Estimated by a model fitted to DFT

Pt2Si(112) (I4/mmm) on top of NbP(101) (I41md); estimated r2SCAN+rVV10; work of separation 2.84 J/m²
CuInSe2(101) (I-42d) on top of CaPtO3(010) (Cmcm); estimated r2SCAN+rVV10; work of separation 1.17 J/m²
Sc3InN(100) (Pm-3m) on top of TaN(10-10) (P-6m2); estimated r2SCAN+rVV10; work of separation 2.93 J/m²
YPt3(110) (Pm-3m) on top of Pd20Te7(01-12) (R-3); estimated r2SCAN+rVV10; work of separation 3.16 J/m²
Cu(100) (Fm-3m) on top of Na2S5(110) (Pnma); estimated r2SCAN+rVV10 (remark: this method failed a lab check: work of separation); work of separation 1.51 J/m²
ZrN(100) (Fm-3m) on top of ZrS(001) (P4/nmm); estimated r2SCAN+rVV10; work of separation 1.16 J/m²
Zr5Si3(10-10) (P63/mcm) on top of CrB4(101) (Pnnm); estimated r2SCAN+rVV10; work of separation 3.78 J/m²
Re(0001) on Ti-ended Ti2AlC(0001) (211 MAX structure); estimated r2SCAN+rVV10 (remark: this method has passed no lab check, and failed one on pairs that react); work of separation 5.29 J/m²
NiB(110) (Cmcm) on top of ZrGe2(010) (Cmcm); estimated r2SCAN+rVV10; work of separation 4.02 J/m²
R-3m HgIn(10-14) on I4/mcm Ta2B(101); estimated r2SCAN+rVV10; work of separation 2.66 J/m²
MgSiN2(100) (Pna21) on top of RbN3(101) (I4/mcm); estimated r2SCAN+rVV10; work of separation 0.87 J/m²
Pm-3m HfIr3(111) on R-3 La4Ti3O12(01-12); estimated r2SCAN+rVV10 (remark: this method failed a lab check: work of separation); work of separation 1.88 J/m²
La(0001) (P63/mmc) on top of PtAl(100) (P213); estimated r2SCAN+rVV10; work of separation 2.86 J/m²
P-3m1 SiTe2(01-11) on P6/mmm ZrB2(10-11); estimated r2SCAN+rVV10; work of separation 1.9 J/m²
TiAl3(101) (I4/mmm) on top of HfO2(110) (Fm-3m); estimated r2SCAN+rVV10 (remark: this method failed a lab check: work of separation); work of separation 2.12 J/m²
Pnma IrGe(001) on P63/mmc PdTe(10-10); estimated r2SCAN+rVV10; work of separation 2.1 J/m²
Pd7Se2(001) (P21/c) on top of C(100) (Fd-3m); estimated r2SCAN+rVV10 (remark: this method failed a lab check: work of separation); work of separation 3.98 J/m²
P-3m1 ZrSe2(0001) on P63mc ZnO(0001)A; estimated r2SCAN+rVV10; work of separation 1 J/m²
Cmcm ZrSi2(021) on P6/mmm LaCu2(0001); estimated r2SCAN+rVV10; work of separation 2.91 J/m²
Ru(0001) (P63/mmc) on top of CoF2(100) (P42/mnm); estimated r2SCAN+rVV10 (remark: this method failed a lab check: work of separation); work of separation 0.95 J/m²
I4/mmm TiGa3(001) on P6/mmm LaCu2(10-11); estimated r2SCAN+rVV10; work of separation 2.42 J/m²
Ir(111) (Fm-3m) on top of CuAlO2(11-20) (P63/mmc); estimated r2SCAN+rVV10 (remark: this method failed a lab check: work of separation); work of separation 1.79 J/m²
Cu2SiSe3(010) (Cc) on top of K2SiF6(110) (Fm-3m); estimated r2SCAN+rVV10; work of separation 0.32 J/m²
Ba3SnO(100) (Pm-3m) on top of Fe(100) (Im-3m); estimated r2SCAN+rVV10; work of separation 1.68 J/m²